{"compound": "Sc6Zr3WSn6", "space_group": "P312", "system": "(0001) slab", "method": "ML-r2SCAN meta-GGA", "γ_surf [J m⁻²]": 1.30}